Surrogate-model predictions

We ran ML-predicted HSE06 on Cd occupying one In site as a nearest neighbour of an interstitial N atom in CuAu-I ordered InGaAs2 in P-4m2 (an ordered alloy) and found that its pair binding energy for a Fermi level at the valence band's top is 0.59 eV.
When an iron atom at an interstitial site beside sodium on the cadmium site in cubic CdTe is calculated with ML-HSE06, the binding energy of the neutral pair is 1.48 eV.
We ran ML-estimated HSE06 on the As_Ga-B_Ga complex in β-Ga2O3 in C2/m and found that its binding energy for E_F pinned at the host's own trapped hole's level is -0.03 eV.
When Lu replacing a Ga atom next to Si on the Ga site in wurtzite GaN is calculated with estimated HSE06, the binding energy associated with Lu_Ga(0) + Si_Ga(+1) → Lu_Ga–Si_Ga(+1) is 0.12 eV.
When the manganese interstitial next to vanadium replacing silicon in 4H-silicon carbide is calculated with ML-HSE06, the E_bind (> 0 is attractive) for (vanadium(Si)–Mn(i))^1+ from vanadium(Si)^0 + Mn(i)^1+ is 1.36 eV.
We ran ML-predicted HSE06 on Ca on In's site next to interstitial Cl in bixbyite In2O3 and found that its binding energy with pair and constituents neutral is 2.8 eV.
We ran ML-HSE06 on C in place of one Hf atom paired with F substituting for O in monoclinic HfO2 in P21/c and found that its binding energy (positive if they attract) (C_Hf(-2) + F_O(+1) → C_Hf–F_O(-1)) is 1.13 eV.
We ran surrogate HSE06 on Fe substituting for Ge in the first coordination shell of Be occupying one Ge site in rutile GeO2 and found that its binding energy (positive if they attract) (between neutral defects) is 1.11 eV.